Rough figures, taken from calculations and perturbed at random

Crystal	Space group	Case	Functional	Remark	Result
monoclinic ZrO2	P21/c	C_O substitution next to a Ti atom occupying a Zr site	approximate HSE06	the host may rearrange around C_O–Ti_Zr(+6); C_O–Ti_Zr(+6) may not be converged	+6/+4 thermodynamic level (from VBM) 2.52 eV
4H-SiC	-	first-neighbour pair formed by the C_Si substitutional defect and one H atom in an interstitial position	approximate HSE06	-	pair binding energy at total charge +1 1.52 eV
β-Si3N4	-	nearest-neighbour pair of the C_N substitutional defect and one C atom in place of a host N atom	approximate HSE06	-	binding energy (positive if they attract) (between neutral defects) 2.21 eV
CaF2	Fm-3m	+2 state of the Pd interstitial, fluorite-type, unpaired electrons: 2	approximate HSE06	r2SCAN's barrier changed by -0.37 eV from the smaller supercell to the larger, so it may not be converged in the cell's size	migration energy (in all three dimensions) 2.26 eV
cubic InP	F-43m	O on the P site next to O at a P site	approximate HSE06	-	charge-conserving binding energy for O_P(+1) + O_P(+1) → O_P–O_P(+2) -0.17 eV
β-Ga2O3	-	S_O substitutional defect directly beside Sn on the Ga sublattice	approximate HSE06	-	energy gain upon S_O(+2) + Sn_Ga(+1) → S_O–Sn_Ga(+3) -0.97 eV
La2O3	P-3m1	silver migration by the interstitial mechanism, hexagonal, charge +1	approximate r2SCAN	-	diffusion barrier (within the (0 0 1) plane) 0.6 eV
germanium	-	Si on Ge's site next to a vacancy of Ge	approximate HSE06	Si_Ge–v_Ge(-4) is lower with its parts further apart; at or just beyond a band edge in HSE06	distance of the -3/-4 level below the conduction band 0.16 eV
alpha-Al2O3	R-3c	silicon substituting for aluminum paired with a Zn_Al substitution	approximate HSE06	-	binding energy (positive if they attract) (Fermi level at mid-gap) 0.68 eV
cubic Y2O3	-	Si substituting for Y beside a Ca_Y substitution	approximate HSE06	-	fixed-charge binding energy (q = +1) 0.68 eV
monoclinic HfO2	-	substitutional Al on the Hf sublattice next to a Ta atom occupying a Hf site	approximate HSE06	-	neutral complex dissociation energy 4.04 eV
α-quartz SiO2	-	Zr replacing a Si atom paired with an extra, interstitial Cu atom	approximate HSE06	the host may rearrange around Zr_Si–Cu_i(-1)	ε(+1/-1) above the valence band maximum 5.56 eV
zinc-blende CdTe	-	I atom occupying a Te site next to the Cd vacancy	approximate HSE06	-	stabilization energy of the pair in I_Te(+1) + v_Cd(-2) → I_Te–v_Cd(-1) 0.95 eV
HfZrO4	Pc	Al at a Zr site paired with a Si atom occupying a Hf site, an ordered alloy	approximate HSE06	the host may rearrange around Al_Zr–Si_Hf(+1)	binding energy (positive if they attract) (Al_Zr(0) + Si_Hf(+1) → Al_Zr–Si_Hf(+1)) 0.73 eV
wurtzite AlN	-	complex of C on the N site and substitutional Si on the Al sublattice	approximate HSE06	-	E(+2/+1) − E_VBM 0.49 eV
wurtzite GaN	P63mc	complex of Mn occupying one Ga site and Be on the Ga sublattice at nearest-neighbour separation	approximate HSE06	-	binding energy for Be_Ga(-1) + Mn_Ga(+1) → Be_Ga–Mn_Ga(0) 1.01 eV
zinc-blende GaAs	-	Te-on-As substitution as a nearest neighbour of the Ga-on-As substitution	approximate HSE06	-	binding energy at E_F = the conduction band's bottom 0.67 eV
cubic Sc2O3	Ia-3	substitutional Al on the Sc site with F at a site normally held by O as its nearest neighbour	approximate HSE06	-	binding energy for Al_Sc(0) + F_O(+1) → Al_Sc–F_O(+1) 0.06 eV
diamond	-	Al at a site normally held by C next to an extra C atom between lattice sites	approximate HSE06	-	transition level for -1/-2 relative to the VBM 3.71 eV
rhombohedral LiTaO3	-	+4 state of Ti_i	approximate HSE06	-	hopping barrier for long-range diffusion (in all three dimensions) 3.1 eV
cubic BN	-	Si_B-Si_B pair	approximate HSE06	-	+1/0 level relative to the VBM 4.13 eV
hafnon, HfSiO4	-	B_Si-La_Hf complex	approximate HSE06	-	defect-pair binding energy for B_Si(0) + La_Hf(-1) → B_Si–La_Hf(-1) 0.62 eV
rutile GeO2	-	mobile interstitial Ta in charge state +5	approximate r2SCAN	r2SCAN's barrier changed by -0.85 eV from the smaller supercell to the larger, so it may not be converged in the cell's size; In r2SCAN a form with the displaced host atom further from the guest, or the host further rearranged, lies up to 0.8 eV below the lowest compact form	diffusion barrier (in all three dimensions) 2.44 eV
silicon	-	complex of Au substituting for Si and a B atom occupying a Si site	approximate HSE06	-	binding energy of the pair in charge state +1 0.62 eV
zircon, ZrSiO4	-	H_i interstitial beside a vacant Si site	approximate HSE06	v_Si can rearrange into a lower defect	pair binding energy at total charge -3 3.99 eV
MgO	Fm-3m	F on O's site next to F on O's site	approximate HSE06	-	charge-neutral pair binding energy 0.49 eV
InGaZnO4	P2/m	aluminum on the gallium site paired with substitutional magnesium on the zinc sublattice, an ordered alloy	approximate HSE06	-	energy released by the reaction Al_Ga(0) + Mg_Zn(0) → Al_Ga–Mg_Zn(0) -0.29 eV
SiGe	F-43m	interstitial Ta carrying total charge 0, ordered zinc-blende, unpaired electrons: 1	approximate HSE06	If the spin changes on the way, to 3 unpaired electrons, the barrier in r2SCAN could be as low as 2.05 eV; If the spin changes on the way, to 3 unpaired electrons, the barrier in HSE06 could be as low as 2.01 eV	energy barrier for diffusion (excluding formation) (in all three dimensions) 2.27 eV
bixbyite In2O3	Ia-3	C_O-Ti_In complex	approximate HSE06	-	complex binding energy, C_O(+2) + Ti_In(+1) + e⁻ → C_O–Ti_In(+2) 0.52 eV